Learned estimates of DFT results for known or invented materials (not calculations):

We ran an ML model of a dielectric-dependent hybrid+SOC on β-AlIn0.25Ga0.75O3/β-Ga2O3 on β-Al0.75Ga1.25O3(001) (remark: this method failed a lab check) and found that its conduction band step from β-AlIn0.25Ga0.75O3 to β-Ga2O3 is -0.5 eV.
When Sr0.5Pb0.5ZrO3/Ba0.5Sr0.5TiO3, pseudomorphic on SmScO3(001) is calculated with an ML model of a dielectric-dependent hybrid+SOC (remark: this method failed a lab check), the conduction band step from Sr0.5Pb0.5ZrO3 to Ba0.5Sr0.5TiO3 is -1.5 eV.
When β-Al0.5In0.25Ga1.25O3/β-AlIn0.5Ga0.5O3, pseudomorphic on β-Al0.5Ga1.5O3(001) is calculated with an ML model of a dielectric-dependent hybrid+SOC (remark: this method failed a lab check), the conduction band step from β-Al0.5In0.25Ga1.25O3 to β-AlIn0.5Ga0.5O3 is -0.1 eV.
We ran an ML model of a dielectric-dependent hybrid+SOC on LaLuO3/BaSn0.5Ge0.5O3 on BiLuO3(001) (remark: this method failed a lab check) and found that its conduction band step from LaLuO3 to BaSn0.5Ge0.5O3 is -4.0 eV.
When BiAl0.75Ga0.25O3/LaAl0.75Y0.25O3, pseudomorphic on SrTiO3(001) is calculated with an ML model of a dielectric-dependent hybrid+SOC (remark: this method failed a lab check), the conduction band step from BiAl0.75Ga0.25O3 to LaAl0.75Y0.25O3 is 2.5 eV.
We ran an ML model of a dielectric-dependent hybrid+SOC on β-Al1.25Ga0.75O3/β-Al0.75In0.5Ga0.75O3, pseudomorphic on β-Al0.25In0.25Ga1.5O3(010) (remark: this method failed a lab check) and found that its conduction band step from β-Al1.25Ga0.75O3 to β-Al0.75In0.5Ga0.75O3 is -1.3 eV.
We ran an ML model of a dielectric-dependent hybrid+SOC on β-AlGaO3/β-Al0.25In0.5Ga1.25O3, pseudomorphic on β-Ga2O3(001) (remark: this method failed a lab check) and found that its conduction band step from β-AlGaO3 to β-Al0.25In0.5Ga1.25O3 is -1.1 eV.
When PbSnO3/PbZrO3 on LaGaO3(001) is calculated with an ML model of a dielectric-dependent hybrid+SOC (remark: this method failed a lab check), the conduction band step from PbSnO3 to PbZrO3 is 0.5 eV.
When K0.5Na0.5Nb0.5Sb0.5O3/CaSnO3, pseudomorphic on SrTiO3(001) is calculated with an ML model of a dielectric-dependent hybrid+SOC (remark: this method failed a lab check), the conduction band step from K0.5Na0.5Nb0.5Sb0.5O3 to CaSnO3 is 0.0 eV.
We ran an ML model of a dielectric-dependent hybrid+SOC on β-In2O3/β-Al0.75In0.25GaO3, pseudomorphic on β-AlGaO3(010) (remark: this method failed a lab check) and found that its conduction band step from β-In2O3 to β-Al0.75In0.25GaO3 is 2.1 eV.
We ran an ML model of a dielectric-dependent hybrid+SOC on K0.5Na0.5TaO3/PbZrO3 on LaScO3(001) (remark: this method failed a lab check) and found that its conduction band step from K0.5Na0.5TaO3 to PbZrO3 is 0.5 eV.
When β-Al1.25Ga0.75O3/β-Al0.25In0.25Ga1.5O3, pseudomorphic on β-Ga2O3(−201) is calculated with an ML model of a dielectric-dependent hybrid+SOC (remark: this method failed a lab check), the conduction band step from β-Al1.25Ga0.75O3 to β-Al0.25In0.25Ga1.5O3 is -0.9 eV.
We ran an ML model of a dielectric-dependent hybrid+SOC on PbTiO3/CaTiO3, pseudomorphic on Ba0.5Sr0.5ZrO3(001) (remark: this method failed a lab check) and found that its conduction band step from PbTiO3 to CaTiO3 is 0.3 eV.
When NaNbO3/SrZrO3 on SrSnO3(001) is calculated with an ML model of a dielectric-dependent hybrid+SOC (remark: this method failed a lab check), the conduction band step from NaNbO3 to SrZrO3 is 2.2 eV.
When SrHfO3/NaSbO3, pseudomorphic on PrLuO3(001) is calculated with an ML model of a dielectric-dependent hybrid+SOC (remark: this method failed a lab check), the conduction band step from SrHfO3 to NaSbO3 is -3.9 eV.
When β-Al0.25Ga1.75O3/β-Al0.25In0.5Ga1.25O3, pseudomorphic on β-Ga2O3(−201) is calculated with an ML model of a dielectric-dependent hybrid+SOC (remark: this method failed a lab check), the conduction band step from β-Al0.25Ga1.75O3 to β-Al0.25In0.5Ga1.25O3 is -0.2 eV.
When β-Al0.5In0.5GaO3/β-Al1.5Ga0.5O3, pseudomorphic on β-Al0.75Ga1.25O3(010) is calculated with an ML model of a dielectric-dependent hybrid+SOC (remark: this method failed a lab check), the conduction band step from β-Al0.5In0.5GaO3 to β-Al1.5Ga0.5O3 is 1.7 eV.
We ran an ML model of a dielectric-dependent hybrid+SOC on KNbO3/K0.5Ag0.5Nb0.75Sb0.25O3 on BaSnO3(001) (remark: this method failed a lab check) and found that its conduction band step from KNbO3 to K0.5Ag0.5Nb0.75Sb0.25O3 is 0.1 eV.
We ran an ML model of a dielectric-dependent hybrid+SOC on β-AlGaO3/β-Al1.5Ga0.5O3, pseudomorphic on β-Ga2O3(010) (remark: this method failed a lab check) and found that its conduction band step from β-AlGaO3 to β-Al1.5Ga0.5O3 is 0.4 eV.
When KTa0.25Sb0.75O3/CaZr0.25Sn0.75O3 on SrHfO3(001) is calculated with an ML model of a dielectric-dependent hybrid+SOC (remark: this method failed a lab check), the conduction band step from KTa0.25Sb0.75O3 to CaZr0.25Sn0.75O3 is 2.5 eV.
When KTaO3/CaZr0.75Sn0.25O3, pseudomorphic on SrTiO3(001) is calculated with an ML model of a dielectric-dependent hybrid+SOC (remark: this method failed a lab check), the conduction band step from KTaO3 to CaZr0.75Sn0.25O3 is 2.6 eV.
When KTa0.5Nb0.5O3/AgNbO3 on KSbO3(001) is calculated with an ML model of a dielectric-dependent hybrid+SOC (remark: this method failed a lab check), the conduction band step from KTa0.5Nb0.5O3 to AgNbO3 is -0.3 eV.
We ran an ML model of a dielectric-dependent hybrid+SOC on SrHfO3/Ba0.5Pb0.5Hf0.5Ti0.5O3, pseudomorphic on Sr0.5Pb0.5HfO3(001) (remark: this method failed a lab check) and found that its conduction band step from SrHfO3 to Ba0.5Pb0.5Hf0.5Ti0.5O3 is -1.8 eV.
When β-Al1.25In0.25Ga0.5O3/β-Al0.5In0.25Ga1.25O3, pseudomorphic on β-Al1.25Ga0.75O3(010) is calculated with an ML model of a dielectric-dependent hybrid+SOC (remark: this method failed a lab check), the conduction band step from β-Al1.25In0.25Ga0.5O3 to β-Al0.5In0.25Ga1.25O3 is -0.6 eV.
When LaInO3/BaSnO3 on PbHfO3(001) is calculated with an ML model of a dielectric-dependent hybrid+SOC (remark: this method failed a lab check), the conduction band step from LaInO3 to BaSnO3 is -2.4 eV.
When NaTa0.5Sb0.5O3/BiGa0.5In0.5O3, pseudomorphic on LSAT(001) is calculated with an ML model of a dielectric-dependent hybrid+SOC (remark: this method failed a lab check), the conduction band step from NaTa0.5Sb0.5O3 to BiGa0.5In0.5O3 is -0.4 eV.
We ran an ML model of a dielectric-dependent hybrid+SOC on BiSc0.75In0.25O3/Ba0.5Sr0.5GeO3, pseudomorphic on BiSc0.75In0.25O3(001) (remark: this method failed a lab check) and found that its conduction band step from BiSc0.75In0.25O3 to Ba0.5Sr0.5GeO3 is -2.6 eV.
When β-Al0.75In0.5Ga0.75O3/β-Al1.5In0.25Ga0.25O3, pseudomorphic on β-Ga2O3(001) is calculated with an ML model of a dielectric-dependent hybrid+SOC (remark: this method failed a lab check), the conduction band step from β-Al0.75In0.5Ga0.75O3 to β-Al1.5In0.25Ga0.25O3 is 0.8 eV.
We ran an ML model of a dielectric-dependent hybrid+SOC on KTa0.5Sb0.5O3/KSbO3 on BaZr0.25Ge0.75O3(001) (remark: this method failed a lab check) and found that its conduction band step from KTa0.5Sb0.5O3 to KSbO3 is -3.4 eV.
When SrZrO3/K0.5Ag0.5NbO3 on PbTiO3(001) is calculated with an ML model of a dielectric-dependent hybrid+SOC (remark: this method failed a lab check), the conduction band step from SrZrO3 to K0.5Ag0.5NbO3 is -2.4 eV.
We ran an ML model of a dielectric-dependent hybrid+SOC on β-Al0.75In0.5Ga0.75O3/β-Al1.5Ga0.5O3 on β-AlIn0.25Ga0.75O3(−201) (remark: this method failed a lab check) and found that its conduction band step from β-Al0.75In0.5Ga0.75O3 to β-Al1.5Ga0.5O3 is 1.0 eV.
When β-Al0.5Ga1.5O3/β-Al1.25In0.5Ga0.25O3, pseudomorphic on β-AlIn0.25Ga0.75O3(010) is calculated with an ML model of a dielectric-dependent hybrid+SOC (remark: this method failed a lab check), the conduction band step from β-Al0.5Ga1.5O3 to β-Al1.25In0.5Ga0.25O3 is -0.1 eV.